Within ML-r2SCAN meta-GGA, Hf3Zn13 (Amm2, No. 38) is found to have a volume of 15.6 A^3/atom. Within ML-r2SCAN+rVV10, RbBeNbS4 (P21/m, No. 11) is found to have a splitting between the lowest and second-lowest conduction bands of 0.15 eV. Within ML-r2SCAN meta-GGA, Co2Ga5Cu2 (R-3) is found to have a saturation magnetic polarisation Js of 0.017 T. Na2MoCl6 (R-3, No. 148) was studied in ML-r2SCAN+U, where its mass per unit volume equals 2.64 g/cm^3.